## Rb2PuSi3O9 (P63/m)
ML-r2SCAN+U results
shear modulus μ: 34 GPa

## ordered Ga0.5Al0.5 (C2/m, No. 12)
ML-r2SCAN results
B_0: 74 GPa

## TiN(100) on a BaWO4(001) substrate
ML-r2SCAN+rVV10 with HSE06 band edges results
remark: this method failed a lab check
Schottky barrier Φ_n: 0.8 eV

## Ge34H28O2 (P-1)
ML-r2SCAN+rVV10 results
average electron effective mass: 0.5 m0

## Fe4CoGe (P4/mmm), (111) surface
ML-r2SCAN results
vacuum work function: 4.4 eV

## Ru(0001) on YSi(111) (CrB type)
ML-r2SCAN+rVV10 results
remark: this method failed a lab check
interfacial work of separation: 3.6 J/m²

## Ra3V4O13 (C2/c, No. 15), (11-1) surface, from the bulk band edges
ML-HSE06 results
ionization potential (IP): 7.6 eV

## Ge9Sb37Se54 glass
ML-r2SCAN+rVV10 results
remark: a learned potential made the glass
tensile modulus: 20 GPa

## CdTe(110)–LaNi3 interface
ML-r2SCAN results
interfacial energy: -0.8 J/m²

## GaAs(100)–FeGe interface
ML-r2SCAN results
interfacial energy: 1.6 J/m²

## CaCdCuTe2Se (C2/c), neutral Se vacancy, Se-rich
ML-r2SCAN+rVV10 results
ΔE_f: 2.0 eV

## (In2O3)0.379(ZnO)0.485(Ga2O3)0.136 glass
ML-r2SCAN results
remark: a learned potential made the glass
static relative permittivity ε_r: 15

## Pd2AlO6 (P-1, No. 2), (01-1) surface, from the bulk band edges
ML-r2SCAN+rVV10 results
ionization potential (IP): 7.8 eV

## Sc3HfAs4 (Pm-3m), (111) surface
ML-RPBE results
ΔE_H (RPBE): -0.2 eV

## LiGeSe2 (P-1, No. 2), nitrogen atom occupying a selenium lattice site (N_{Se})
ML-r2SCAN with HSE06 band edges results
remark: further charges may be stable
acceptor ionization energy (-1/0): 0.6 eV

## amorphous Ge36Te6Se58
ML-r2SCAN+D3 results
remark: a learned potential made the glass
predicted band gap (tail states excluded): 1.5 eV